| Formula | Space group | Theory | Remark | Result |
|---|---|---|---|---|
| amorphous 35.5TiO2·32.9HfO2·16.4Y2O3·15.1Al2O3 | - | ML-r2SCAN with HSE06's shift | a learned potential made the glass; this method failed a lab check | predicted Tauc bandgap Eg 4.44 eV |
| (101)-oriented LiYGa6 surface | P4/mmm | ML-r²SCAN | - | surface energy σ 0.76 J/m2 |